Machine-learning estimates, not calculations

theta-Al2O3 (space group C2/m), Si on Al's site next to Te on O's site; surrogate HSE06 hybrid DFT; Eb ((Si_Al-Te_O)^{•••} from Si_Al^{•} + Te_O^{••}, > 0 is attractive) -0.87 eV
wurtzite ZnO, complex formed by a Na interstitial and S replacing O; estimated HSE06 hybrid DFT; Eb ((S_O-Na_i)^{•} from S_O^{×} + Na_i^{•}, > 0 is attractive) 0.11 eV
Si-I, complex formed by substitutional S and substitutional Ag; ML-estimated HSE06 hybrid DFT; Eb ((Ag_Si-S_Si)′ from Ag_Si′ + S_Si^{×}, > 0 is attractive) 2.27 eV
zinc-blende GaAs (space group F-43m, cubic), complex formed by Si replacing As and I replacing As; ML-estimated HSE06 hybrid DFT; Eb ((I_As-Si_As)^{•} from I_As^{••} + Si_As′, > 0 is attractive) 0.53 eV
2H-AlN, complex formed by a K interstitial and Zr replacing Al; ML-estimated HSE06 hybrid DFT; Eb ((Zr_Al-K_i)^{••} from Zr_Al^{•} + K_i^{•}, > 0 is attractive) -0.37 eV
cubic BN, complex formed by a N vacancy defect and F replacing N; estimated HSE06 hybrid DFT; Eb (neutral pair from neutral constituents, > 0 is attractive) 1.82 eV
alpha-SnO (space group P4/nmm, tetragonal), complex formed by Mo replacing Sn and K replacing Sn; surrogate HSE06 hybrid DFT; Eb ((K_Sn-Mo_Sn)^{•} from K_Sn′ + Mo_Sn^{••}, > 0 is attractive) 0.53 eV
bixbyite In2O3 (space group Ia-3, cubic), complex formed by Si replacing In and Li replacing In; surrogate HSE06 hybrid DFT; Eb ((Li_In-Si_In)′ from Li_In′′ + Si_In^{•}, > 0 is attractive) 1.09 eV